Estimated by a model fitted to DFT

compound; space group; system; functional; result
wurtzite BeO; P63mc; In-for-Be substitution adjacent to a Ge-for-Be substitution; ML-predicted DFT-HSE06; binding energy (positive if they attract) (between neutral defects) 0.77 eV
wurtzite GaN; P63mc; interstitial Be next to interstitial Be; ML-DFT-HSE06; binding energy (positive if they attract) (Be_i(+2) + Be_i(+2) → Be_i–Be_i(+4)) -1.53 eV
cubic InP; F-43m; Cr interstitial adjacent to an In vacancy defect; ML-predicted DFT-HSE06; binding energy (positive if they attract) (Fermi level at the conduction band's bottom) 1.85 eV
rhombohedral AlLaO3; -; Co interstitial adjacent to a Fe-for-La substitution; estimated DFT-HSE06; binding energy (positive if they attract) (Fe_La(-2) + Co_i(0) → Fe_La–Co_i(-2)) 1.67 eV